Compound	Space group	Theory	Result
tetragonal YSi2(001)/orthorhombic Na2S5(110) interface	-	ML-r²SCAN+rVV10	interface dipole 0.7 eV
La3HgAlS7	#173	ML-DD-r²SCANH with spin-orbit coupling	excess of the least direct gap over the band gap by DD-r2SCANH 0.14 eV